# Learned estimates of DFT results for real and hypothetical materials (not first-principles results)

ML-r2SCAN predicts that Ca2CuIn [I4/mmm] has an E_form of -0.3 eV per atom.
ML-r2SCAN gives Ba2Pb2YCu3O8 [P2221] an E_form of -1.9 eV per atom.
ML-r2SCAN gives Ba5Sr2Ca [Pmc21] an E_form of 0.0 eV per atom.
ML-HSE06 gives Hf7Zr8SiO32 [I-42m] an E_form of -3.5 eV per atom.